Machine-learning estimates, not calculations

Crystal, Theory, Remark, W_sep [J/m^2]
ZnGa2O4(100) deposited on VFeSb(100), estimated r2SCAN+rVV10, -, 2.53
RbHoS2(11-20) deposited on CaO2H2(0001), estimated r2SCAN+rVV10, -, 0.49
Ti5Te4(110) deposited on Be(0001), estimated r2SCAN+rVV10, -, 1.04
I4/mcm Mo5Si3(110) on P6222 NbSi2(10-10), estimated r2SCAN+rVV10, -, 3.88
Pm-3n Mo3Ga(100) on P63mc CdBr2(0001), estimated r2SCAN+rVV10, this method failed a lab check: work of separation, 0.59
P4/mmm TiAl(001) on P63/mmc Ti2InN(0001), estimated r2SCAN+rVV10, -, 4.41
MgTi2O5(110) deposited on rhombohedral Ga2O3(01-12), estimated r2SCAN+rVV10, -, 1.55
C2/c Nb2O5(001) on I41/amd CaCrO4(100), estimated r2SCAN+rVV10, -, 0.99
Ti8C5(01-12) deposited on Mo(100), estimated r2SCAN+rVV10, -, 5.74
Ag(110) deposited on PrCd(100), estimated r2SCAN+rVV10, -, 2.14
Pd3Te2(010) deposited on SrMoO4(001), estimated r2SCAN+rVV10, this method failed a lab check: work of separation, 0.68
TbHg(111) deposited on Ni3N(0001), estimated r2SCAN+rVV10, -, 3.58
Fe(110)/Nb2C(01−11) interface, estimated r2SCAN+rVV10, "this method has passed no lab check, and failed one on pairs that react", 4.18
InF3(10-14) deposited on Mg3Nb6O11(11-20), estimated r2SCAN+rVV10, -, 2.37
P63/mmc AuSn(0001) on Fm-3m Cs2TeBr6(111), estimated r2SCAN+rVV10, this method failed a lab check: work of separation, 0.32
P6/mmm LaGa2(10-12) on Fm-3m Ag(111), estimated r2SCAN+rVV10, -, 1.7